Estimated by a model fitted to DFT

Q: What does estimated r2SCAN+rVV10 give for Mo₂N (001) (I4₁/amd)/NiSb₂ (101) (Pnnm)?
A: The work of separation (WoS) is 1.9 J/m².

Q: What does estimated r2SCAN+rVV10 give for Pnma MoGe2(101) on I41/amd TiO2(101) (remark: this method failed a lab check: work of separation)?
A: The work of separation (WoS) is 0.9 J/m².

Q: What does estimated r2SCAN+rVV10 give for Pm-3m LuMg(100) on Fm-3m VN(100)?
A: The work of separation (WoS) is 2.6 J/m².

Task: estimate the estimated r2SCAN+rVV10 result for PbSe (110) (Fm-3m)/K₂O (110) (Fm-3m).
Answer: work of separation (WoS) 1.2 J/m²

Task: estimate the estimated r2SCAN+rVV10 result for Bi₂Te₂S (0001) (R-3m)/ZnSiN₂ (010) (Pna2₁).
Answer: work of separation (WoS) 0.4 J/m²

Q: What does estimated r2SCAN+rVV10 give for Fm-3m Rh(111) on P-421m BaTe3(100) (remark: this method failed a lab check: work of separation)?
A: The work of separation (WoS) is 2.1 J/m².

Task: estimate the estimated r2SCAN+rVV10 result for Cmcm V2B3(111) on Fm-3m Ag(110).
Answer: work of separation (WoS) 2.2 J/m²

Task: estimate the estimated r2SCAN+rVV10 result for PtTe (0001) (R-3m)/TaNi₃ (100) (Pmmn).
Answer: work of separation (WoS) 2.1 J/m²

Task: estimate the estimated r2SCAN+rVV10 result for TiNiSn (110) (F-43m)/Na₂S₅ (110) (Pnma).
Answer: work of separation (WoS) 2.2 J/m²

Task: estimate the estimated r2SCAN+rVV10 result for Sb₂S₃ (100) (Pnma)/Sb₂Te₃ (0001) (R-3m).
Answer: work of separation (WoS) 0.2 J/m²

Task: estimate the estimated r2SCAN+rVV10 result for BaAg₅ (0001) (P6/mmm)/TmAu (111) (Pm-3m).
Answer: work of separation (WoS) 2 J/m²

Q: What does estimated r2SCAN+rVV10 give for Cu₃Al (001) (Pmmn)/TaB (001) (Cmcm)?
A: The work of separation (WoS) is 4.3 J/m².